ML-DFT-r2SCAN gives SrHf4Mg4Sc2Pd17 (space group P-6) a ρλ along the most favorable axis of 17.7 ×10⁻¹⁶ Ω m².
ML-DFT-r2SCAN predicts that Ta4Fe2Si5 (space group #72) has an energy of zero-point lattice vibrations of 45.1 meV atom⁻¹.
ML-HSE06+SOC gives In0.125Ga0.875As/Si0.21875Ge0.6875Sn0.09375 on Si0.53125Ge0.46875(001) an estimated band gap of Si0.21875Ge0.6875Sn0.09375 of 0.577 eV.
ML-DFT-r2SCAN gives thulium digermanate (space group #12) a conduction-band Fröhlich electron–phonon coupling constant of 2.07.